compound, symmetry, functional, result
ZnInMoO4, No. 74, "ML-HSE06, on the structure from r2SCAN+U", electronic dielectric constant 4.40
SrZn3O4, Cm, ML-HSE06, electronic dielectric constant 3.64
Y6Be3Ga3SiB3O23, No. 2, ML-r²SCAN, electronic dielectric permittivity εel (r2SCAN meta-GGA) 3.58
DyTaO4, No. 88, ML-PBE0, electronic dielectric constant 3.94
TlSn(CS3)F, No. 188, ML-HSE06, electronic dielectric constant 5.38
LaRuBiO6, No. 2, ML-HSE06, electronic dielectric constant 6.23
Al6GaAuN8, No. 186, ML-r²SCAN, electronic dielectric permittivity εel (r2SCAN meta-GGA) 5.84
TmTl3Al8P12, No. 1, ML-r²SCAN, electronic dielectric permittivity εel (r2SCAN meta-GGA) 8.9
Fr4Cu6S5, P31m, ML-r2SCAN and r2SCAN+rVV10, electronic dielectric constant 4.15
NiZr2O5, No. 15, "ML-HSE06, on the structure from r2SCAN", electronic dielectric constant 4.46
Mg2Se3O8, C2/c, ML-r²SCAN, electronic dielectric constant 3.12
MgAlAsTe, No. 24, ML-r²SCAN, electronic dielectric permittivity εel (r2SCAN meta-GGA) 6.74
CsYGeSe4, No. 4, ML-r²SCAN, electronic dielectric permittivity εel (r2SCAN meta-GGA) 5.03
K2Na4CaPbO10, No. 173, ML-HSE06, electronic dielectric constant 2.80
Cu8Ga7RhO16, No. 12, ML-HSE06, electronic dielectric constant 4.94
CaMg5Se6, No. 20, ML-HSE06, electronic dielectric constant 5.15
Zn2Cd3Sb4P6, No. 58, ML-r²SCAN, electronic dielectric constant 14.5
Mg8In3Ga5O20, P1, ML-r²SCAN, electronic dielectric permittivity εel (r2SCAN meta-GGA) 3.52
Mn2AlNbO6, No. 146, ML-r2SCAN+U and HSE06, electronic dielectric constant 4.48
La3Ga5S9O3, No. 1, ML-r²SCAN, electronic dielectric constant 5.41
Rb2NpS4, No. 139, ML-HSE06, electronic dielectric constant 6.04
NiAl3SiN5, No. 17, ML-r²SCAN, electronic dielectric constant 5.43
Fe9Al15O32, C2, ML-r2SCAN+U, electronic dielectric constant 3.71
IrSbS3, Pnma, ML-r2SCAN and r2SCAN+rVV10, electronic dielectric constant 13.7